FeSbO4 (space group No. 14) by ML-r2SCAN+U (remark: without LO-TO splitting) → top zone-centre optical mode 783 cm-1
AlO4N (space group No. 54) by ML-r2SCAN+rVV10 (remark: without LO-TO splitting) → top zone-centre optical mode 1647 cm-1